Surrogate-model predictions

[ML-r²SCAN+rVV10] film of VH2(110) on monoclinic Al2O3(100) (remark: this method failed a lab check: work of separation): work of separation W_sep = 1.21 J m⁻²
[ML-r²SCAN+rVV10] P63/mmc Os(0001) on P-3m1 Pr2O2S(0001) (remark: this method failed a lab check: work of separation): work of separation W_sep = 1.53 J m⁻²
[ML-r²SCAN+rVV10] P-3m1 PtSe2(0001) on Pnma SrZnO2(001) (remark: this method failed a lab check: work of separation): work of separation W_sep = 0.59 J m⁻²
[ML-r²SCAN+rVV10] film of PrHg(110) on Ta6S(10-1): work of separation W_sep = 2.48 J m⁻²
[ML-r²SCAN+rVV10] film of ZrH2(101) on Ti(10-11): work of separation W_sep = 3.21 J m⁻²
[ML-r²SCAN+rVV10] film of YPd3(100) on NiSi(011): work of separation W_sep = 3.63 J m⁻²
[ML-r²SCAN+rVV10] film of NbRh3(100) on Bi2OS2(001) (remark: this method failed a lab check: work of separation): work of separation W_sep = 2.53 J m⁻²
[ML-r²SCAN+rVV10] film of TiAl3(001) on LaBi(100): work of separation W_sep = 1.56 J m⁻²
[ML-r²SCAN+rVV10] film of Ag2F(01-11) on Ni5Ge3(110): work of separation W_sep = 1.66 J m⁻²
[ML-r²SCAN+rVV10] Pn-3m Cu2O(110) on R-3c LaAlO3(10-14): work of separation W_sep = 1.28 J m⁻²
[ML-r²SCAN+rVV10] P-31m Ta2N(11-2-1) on Pnnm CrB4(001): work of separation W_sep = 4.46 J m⁻²
[ML-r²SCAN+rVV10] Fm-3m LaH2(111) on Pm-3m BaNbO3(100): work of separation W_sep = 1.5 J m⁻²